Within ML-DFT (r2SCAN), TiNi on amorphous ZrO₂ (remark: a learned potential made the glass) is found to have an unrelaxed work of separation of 3.74 J/m^2.
crystalline W₃HfN₄ on amorphous ZrO₂, with 2 interfacial O atoms per nm² was studied in ML-DFT (r2SCAN) (remark: a learned potential made the glass), where its unrelaxed work of separation equals 3.91 J/m^2.
crystalline Pt₃VC₄ on amorphous ZrO₂ was studied in ML-DFT (r2SCAN) (remark: a learned potential made the glass), where its unrelaxed work of separation equals 1.91 J/m^2.
Within ML-DFT (r2SCAN), Nb3Be on amorphous ZrO2 (remark: a learned potential made the glass) is found to have an unrelaxed work of separation of 3.38 J/m^2.
Within ML-DFT (r2SCAN), crystalline Re on amorphous HfO₂, with 4.5 interfacial O atoms per nm² (remark: a learned potential made the glass) is found to have an unrelaxed work of separation of 2.01 J/m^2.
Within ML-DFT (r2SCAN), largely disordered CrHf on amorphous HfO₂ (remark: a learned potential made the glass) is found to have an unrelaxed work of separation of 4.16 J/m^2.
ZrCa on amorphous ZrO₂ was studied in ML-DFT (r2SCAN) (remark: a learned potential made the glass), where its unrelaxed work of separation equals 3.48 J/m^2.
largely disordered La on amorphous ZrO₂, with 2 interfacial O atoms per nm² was studied in ML-DFT (r2SCAN) (remark: a learned potential made the glass), where its unrelaxed work of separation equals 4.53 J/m^2.
Bi₃Ti on amorphous Al₂O₃ was studied in ML-DFT (r2SCAN) (remark: a learned potential made the glass), where its unrelaxed work of separation equals 0.34 J/m^2.
MoSr on amorphous HfO₂ was studied in ML-DFT (r2SCAN) (remark: a learned potential made the glass), where its unrelaxed work of separation equals 2.50 J/m^2.
Tc₃Nb on amorphous HfO₂ was studied in ML-DFT (r2SCAN) (remark: a learned potential made the glass), where its unrelaxed work of separation equals 2.75 J/m^2.
Within ML-DFT (r2SCAN), Cu₃La on amorphous SiO₂ (remark: a learned potential made the glass) is found to have an unrelaxed work of separation of 1.94 J/m^2.
Within ML-DFT (r2SCAN), crystalline HfMoC₂ on amorphous Al₂O₃ (remark: a learned potential made the glass) is found to have an unrelaxed work of separation of 1.42 J/m^2.
Within ML-DFT (r2SCAN), Mn on amorphous ZrO₂, with 2 interfacial O atoms per nm² (remark: a learned potential made the glass) is found to have an unrelaxed work of separation of 3.06 J/m^2.
Pt₃Os on amorphous HfO₂ was studied in ML-DFT (r2SCAN) (remark: a learned potential made the glass), where its unrelaxed work of separation equals 1.60 J/m^2.
Within ML-DFT (r2SCAN), largely disordered Al₃Ru on amorphous ZrO₂ (remark: a learned potential made the glass) is found to have an unrelaxed work of separation of 2.60 J/m^2.